This document contains no calculations or measurements, only machine-learned estimates of what each named method would give. Some random noise has been added.

Estimated HSE06 predicts the stepwise interstitial binding energy for one Na atom in an interstitial position added to the Mg2V complex in Si-I (remark: all defects neutral) to be 1.5 eV.
For a Clᵢ-W_Zn pair in SeZn, the estimated HSE06 binding energy Eb (neutral defects, > 0 is attractive) is 3.31 eV.
For Tl(0001) on OsB2(110) (ruthenium diboride type) with 3.0e14 C atoms per square centimetre between them (remark: this method has passed no lab check, and failed one on pairs that react), the relaxed separation work (lower of the values for leaving the impurity on the film or on the substrate) expected from estimated r²SCAN+rVV10 is 1.5 J/m².
As for a Ge-for-Mo substitution paired with the C interstitial (Ge(Mo)–C(i)) in 2H-MoS2, the binding energy of the complex (> 0 is attractive) for neutral pair from neutral constituents with estimated HSE06 comes out at about 1.90 eV.
For S at an interstitial site at the TiSe/Si(001) interface (remark: an idealized interface), the estimated r²SCAN best-site segregation energy is -5.1 eV.
For Cr(110) on TaN-terminated TaN(11-21) (ε-TaN structure) with Al at 4.3 atoms per nm² trapped beneath the film (remark: not checked against measurements), we find the estimated r²SCAN relaxed separation work (lower of the values for leaving the impurity on the film or on the substrate) to be 3.3 J/m².
Going by estimated r²SCAN, the relaxed separation work for TiN(001) deposited over F at an areal density of 5.4 nm^-2 on MgO(110) (rock salt type) (remark: not checked against measurements) should be about 1.20 J/m².
Estimated r²SCAN puts the interface segregation energy (referenced to the dopant inside the semiconductor, negative if the best interface site attracts it) for the Ga-on-Si substitution at the junction of V3Si and SiGe(110) (remark: an idealized interface) at -0.6 eV.
System: a vacancy of O next to interstitial Li in alpha-SnO (P4/nmm); functional: estimated HSE06; binding energy of the complex for neutral defects (energy released on pairing): 0.45 eV.
